Surrogate-model predictions

1. Ir (space group Fm-3m), Cr migration by the vacancy mechanism, fcc, on Ir's site, paired with a vacancy of Ir: ML-r2SCAN activation energy for migration 2.41 eV
2. wurtzite BeO, one Na atom in an interstitial position in the first coordination shell of the W_Be substitutional defect: estimated HSE06 charge-conserving binding energy for W_Be(-2) + Na_i(+1) → W_Be–Na_i(-1) 2.59 eV
3. 4H-SiC, Cl_i-Li_i complex: ML-HSE06 binding energy of the pair in charge state +2 0.18 eV
4. ferroelectric orthorhombic HfO2, Sn on Hf's site next to Sr on Hf's site: ML-HSE06 (remark: shallow levels aren't counted) position of the -2/-4 level above the VBM 4.93 eV
5. HfZrO4 (space group Pc), empty O lattice site in the first coordination shell of the Al_Zr substitutional defect, an ordered alloy: ML-HSE06 (remark: shallow levels aren't counted) transition level for +1/0 relative to the VBM 4.22 eV
6. low quartz (SiO2), As_O-Zn_Si pair: ML-estimated HSE06 (remark: shallow levels aren't counted) transition level above valence band (-2/-3) 6.04 eV
7. GeO2 (space group P3121), Ag migration by the interstitial mechanism, α-quartz, charge +2: ML-estimated r2SCAN migration enthalpy 0.33 eV
8. fluorite CaF2, complex of substitutional Te on the F sublattice and a Na atom at an interstitial site: estimated HSE06 (remark: shallow levels aren't counted) +3/+2 charge-state transition energy above the VBM 1.91 eV